Surrogate-model predictions

compound & functional & remark & work of separation [J/m2] \\
\hline
orthorhombic LaLuO3(001)/cubic LiZnN(110) & ML-predicted r2SCAN+rVV10 & - & 1.93 \\
tetragonal MoO2(101)/cubic PrB6(111) & ML-predicted r2SCAN+rVV10 & - & 2.12 \\
hexagonal Zr5Al3C(10-10)/trigonal MgO2H2(0001) & ML-predicted r2SCAN+rVV10 & this method failed a lab check: work of separation & 0.4 \\
cubic YP(100)/cubic InTe(100) & ML-predicted r2SCAN+rVV10 & - & 0.64 \\
Nb(110)/WB(112) & ML-predicted r2SCAN+rVV10 & this method has passed no lab check, and failed one on pairs that react & 4.85 \\
cubic V3Sb(110)/cubic YNi2(110) & ML-predicted r2SCAN+rVV10 & - & 4.43 \\
P63/mmc Ti3AlC2(0001) on Pm-3m VRh3(100) & ML-predicted r2SCAN+rVV10 & - & 5.34 \\
P-4m2 InGaP2(100) [zincblende (110)] on Pnma Sr3GeO(100) & ML-predicted r2SCAN+rVV10 & - & 1.3 \\
cubic TbHg(100)/cubic Cu(111) & ML-predicted r2SCAN+rVV10 & - & 2.79 \\
cubic Cu(110)/orthorhombic ScGe(111) & ML-predicted r2SCAN+rVV10 & - & 2.41 \\
cubic TiRu(100)/tetragonal BaNb4O6(001) & ML-predicted r2SCAN+rVV10 & - & 3.81 \\
cubic V3Sb(110)/cubic Ir(110) & ML-predicted r2SCAN+rVV10 & - & 7.52 \\
Pm-3m ScRh3(100) on R-3m As(0001) & ML-predicted r2SCAN+rVV10 & - & 2.73 \\
cubic V(110)/orthorhombic RuSb2(110) & ML-predicted r2SCAN+rVV10 & this method failed a lab check: work of separation & 2.8 \\
hexagonal Ti2GaC(0001)/trigonal Mg3Sb2(10-11) & ML-predicted r2SCAN+rVV10 & this method failed a lab check: work of separation & 2.51 \\
tetragonal MoO2(100)/TiSi2(010) (Fddd) & ML-predicted r2SCAN+rVV10 & - & 2.52 \\
P63/mmc Ta3AlC2(0001) on Cmcm LaRh(001) & ML-predicted r2SCAN+rVV10 & - & 3.26 \\
cubic NiAl(110)/rhombohedral KDyS2(10-14) & ML-predicted r2SCAN+rVV10 & this method failed a lab check: work of separation & 0.94 \\
tetragonal TiAlN2(001) [rock salt (100)]/cubic ScPt(111) & ML-predicted r2SCAN+rVV10 & - & 2.18 \\
cubic PtSn2(110)/tetragonal YSi2(101) & ML-predicted r2SCAN+rVV10 & - & 1.47 \\
cubic Pd3Sn(111)/cubic TbAs(100) & ML-predicted r2SCAN+rVV10 & - & 1.77 \\
cubic LiZn(100)/hexagonal VB2(10-12) & ML-predicted r2SCAN+rVV10 & - & 3.02 \\
orthorhombic Cu2ZnSiS4(110)/orthorhombic Cu2MgSiS4(110) & ML-predicted r2SCAN+rVV10 & - & 0.94 \\
cubic ThRh3(111)/trigonal Ba5Nb4O15(0001) & ML-predicted r2SCAN+rVV10 & this method failed a lab check: work of separation & 1.47 \\
orthorhombic NiSi(011)/trigonal Cs2PtC2(11-20) & ML-predicted r2SCAN+rVV10 & this method failed a lab check: work of separation & 1.25 \\
hexagonal HfB2(0001)/monoclinic Nb6C5(110) & ML-predicted r2SCAN+rVV10 & - & 4.58 \\
hexagonal Ta5N6(10-10)/cubic YNi2(110) & ML-predicted r2SCAN+rVV10 & - & 3.83 \\
cubic TmIn3(110)/cubic TiW(110) [bcc (110)] & ML-predicted r2SCAN+rVV10 & - & 2.96 \\
cubic Si(110)/tetragonal HgCdTe2(100) [zincblende (110)] & ML-predicted r2SCAN+rVV10 & - & 1.45 \\
V(110)/PdCoO2(01−12) & ML-predicted r2SCAN+rVV10 & this method has passed no lab check, and failed one on pairs that react & 4.25 \\
cubic Po(100)/hexagonal LiO(11-20) & ML-predicted r2SCAN+rVV10 & this method failed a lab check: work of separation & 0.67 \\
Im-3m V(100) on Fm-3m Rh2P(111) & ML-predicted r2SCAN+rVV10 & - & 3.99 \\